Output of a DFT surrogate for known or invented materials:

Bi2Fe3KMnO10Tl in Imm2 by ML-r²SCAN => estimated bandgap 0.8 eV
Se8Sn7 in P-6 by ML-r²SCAN => bulk modulus B_0 24 GPa